# Neural-network predictions

With ML-HSE, we obtain for the (510) Ta₂AgAsS₁₀ surface in C2/c, #15 (from the bulk band edges) an ionisation energy of 5.8 eV.